# ML estimates for possibly hypothetical materials

ML-r2SCAN meta-GGA run on SrZr on an Al₂O₃ substrate (remark: a learned potential made the glass) finished: unrelaxed Wad = 2.52 J/m2
ML-r2SCAN meta-GGA run on Zn₃Co on a SiO₂ substrate (remark: a learned potential made the glass) finished: unrelaxed Wad = 0.15 J/m2
ML-r2SCAN meta-GGA run on BaSi on a HfO₂ substrate, with 7 interfacial O atoms per nm² (remark: a learned potential made the glass) finished: unrelaxed Wad = 2.75 J/m2
ML-r2SCAN meta-GGA run on crystalline Mo₃NbN₄ on a ZrO₂ substrate, with 7 interfacial O atoms per nm² (remark: a learned potential made the glass) finished: unrelaxed Wad = 3.77 J/m2
ML-r2SCAN meta-GGA run on crystalline SnZrC₂ on a SiO₂ substrate (remark: a learned potential made the glass) finished: unrelaxed Wad = 0.70 J/m2
ML-r2SCAN meta-GGA run on NbSi on a SiO₂ substrate (remark: a learned potential made the glass) finished: unrelaxed Wad = 0.68 J/m2
ML-r2SCAN meta-GGA run on Ta₃Mo on a SiO₂ substrate (remark: a learned potential made the glass) finished: unrelaxed Wad = 2.41 J/m2
ML-r2SCAN meta-GGA run on ReTi on an Al₂O₃ substrate (remark: a learned potential made the glass) finished: unrelaxed Wad = 3.35 J/m2